| Formula | Space group | Method | Remark | Result |
|---|---|---|---|---|
| Be6BPO4N4 | Pmn21, no. 31 | ML-hybrid DFT (HSE06) | - | predicted band-gap energy 6.87 eV |
| cubic SrZrO3 (110) on top of LaSF (101), coincidence cell 4 | - | ML-r²SCAN+rVV10 with HSE06 band edges | - | VBO (film relative to the substrate) -1.28 eV |
| CuGaI3Cl | P1, no. 1 | ML-r²SCAN+rVV10 | - | formation enthalpy -0.62 eV/atom |
| Si0.6Ge0.4O2–SiGe interface | - | ML-r²SCAN with hybrid band edges | a learned potential made the glass; this method failed a lab check | conduction band offset (insulator relative to the semiconductor) 2.39 eV |
| amorphous Mo55Ba37Zr8 oxynitride with 36% N | - | ML-r²SCAN+rVV10 | a learned potential made the glass | modulus of elasticity 57 GPa |
| RbCdAuS2 | Cmce | ML-DFT (r2SCAN) | - | formation enthalpy -0.84 eV/atom |
| RbGaThBr6 | P-31c | ML-r²SCAN+rVV10 | - | electron effective mass 21.8 m_0 |
| GaF3 (10-14) on top of CuGaSe2 (110) | - | ML-r²SCAN+rVV10 with HSE06 band edges | - | VBO (film relative to the substrate) -5.84 eV |